1. iridium cadmium oxide Ir3CdO [P6_3/m, no. 176]: ML-r2SCAN longitudinal elastic wave velocity (v_l) 4.55 km/s
2. Cs2CuSnBr4F2 [P21]: ML-r2SCAN+rVV10 VB1–VB2 splitting 0.563 eV